Rough figures, taken from calculations and perturbed at random.

The approximate hybrid DFT (HSE06) pair binding energy for neutral pair from neutral constituents (energy released on pairing) for the complex formed by phosphorus-site tellurium and a missing gallium atom in zinc-blende gallium phosphide (F-43m, no. 216) (remark: v_Ga can rearrange into a lower defect) is about 2.9 eV.
Turning to the P63/mmc CaIn2P2(10-10)/P-4m2 AlInAs2(100) [zincblende (110)] interface, the approximate r²SCAN+rVV10 with HSE06 band edges E_c(CaIn2P2) - E_c(AlInAs2) amounts to 1.02 eV.
Here the upper-bound estimate of the three-dimensional migration energy barrier for interstitial nickel (Ni_i) diffusion in monoclinic zirconia (q = 0) is given by approximate DFT (r2SCAN) as 2.40 eV.
For a system consisting of aluminum-site cadmium in wurtzite aluminum nitride (P63mc, no. 186), the approximate PBE0 acceptor ionization energy (0/-) is 1.72 eV.
Going by approximate r²SCAN+rVV10, the work of separation W_sep for I41/amd MoB(001) grown on Pnma Sr3SiO(010) (remark: this method failed a lab check: work of separation) should be about 1.44 J/m2.
Based on approximate hybrid DFT (HSE06), the pair binding energy for neutral pair from neutral constituents (energy released on pairing) for a vacancy of Al next to interstitial H in rhombohedral LaAlO3 (R-3c) (remark: the host may rearrange around v_Al–H_i(0)) is estimated at 6.18 eV.
The approximate HSE06 (Ansatz, on a learned potential's structure, mesh ang: 32) number for the segregation energy per point defect of a Σ11(332) grain boundary in Mo with S in hole 2 is about -3.13 eV.
For the complex formed by aluminum-site magnesium and aluminum-site silicon in rhombohedral lanthanum aluminate (R-3c, no. 167), the pair binding energy for Fermi level at the valence band maximum (energy released on pairing) at the approximate hybrid DFT (HSE06) level of theory is 0.1 eV.
